Estimates for ideal, clean interfaces

1. P6/mmm YSi2(11-20) on I4/mmm Y2BiO2(101): surrogate r2SCAN+rVV10 interface separation energy 1.17 J/m2
2. HoRh(110) on top of TcP3(100): surrogate r2SCAN+rVV10 (remark: this method failed a lab check: work of separation) interface separation energy 2.84 J/m2
3. Cs2S3(010) on top of SrTiO3(100): surrogate r2SCAN+rVV10 interface separation energy 0.63 J/m2
4. YAg(100) on top of Sr2TiO4(001): surrogate r2SCAN+rVV10 (remark: this method failed a lab check: work of separation) interface separation energy 1.61 J/m2